Surrogate-model predictions

ML-HSE06 run on rutile germanium(IV) oxide (space group No. 136), N dopant on an O site neighboring a F interstitial (N_O–F_i) (remark: shallow levels aren't counted) finished: transition level above valence band (+1/0) = 1.17 eV
ML-estimated HSE06 run on wurtzite gallium mononitride, Sb dopant on a Ga site neighboring a Si dopant on a Ga site (SbGa–SiGa) finished: binding energy (positive if they attract) (Sb_Ga(+2) + Si_Ga(+1) + e⁻ → Sb_Ga–Si_Ga(+2)) = -0.56 eV
ML-predicted HSE06 run on 4H-carborundum, Sn dopant on a Si site neighboring a vanadium dopant on a Si site (remark: shallow levels aren't counted) finished: transition level above valence band (+1/0) = 1.11 eV
estimated HSE06 run on tetragonal strontium titanium trioxide (space group No. 140), Fe dopant on a Ti site neighboring a Ti monovacancy (FeTi–VTi) finished: binding energy (positive if they attract) (Fe_Ti(-2) + v_Ti(-4) → Fe_Ti–v_Ti(-6)) = -0.49 eV
surrogate HSE06 run on α-aluminum(III) oxide, Sr dopant on an Al site neighboring a H interstitial (Sr_Al–H_i) (remark: shallow levels aren't counted) finished: transition level above valence band (+2/+1) = 0.49 eV
ML-estimated HSE06 run on alpha-quartz silicon(IV) oxide (space group No. 154), Al dopant on a Si site neighboring an O interstitial (Al_Si–O_i) (remark: shallow levels aren't counted) finished: transition level above valence band (-1/-3) = 5.19 eV
estimated HSE06 run on beta-gallium sesquioxide, C dopant on an O site neighboring a Na dopant on a Ga site (CO–NaGa) finished: binding energy (positive if they attract) (C_O(+2) + Na_Ga(-2) → C_O–Na_Ga(0)) = 2.12 eV
ML-HSE06 run on hexagonal La2O3 (space group P-3m1), Fe on La's site next to S on O's site (remark: shallow levels aren't counted) finished: transition level above valence band (+4/+2) = 1.61 eV